Approximate values from a learned model for known or invented materials (not first-principles results):

At the ML-r2SCAN+rVV10 level, the hafnium antimonide HfSb [P63/mmc] shows a G-modulus of 52 GPa.

At the ML-r²SCAN level, the hafnium manganese bismuth telluride Hf9Mn2BiTe7 [R-3m] shows a G-modulus of 34.9 GPa.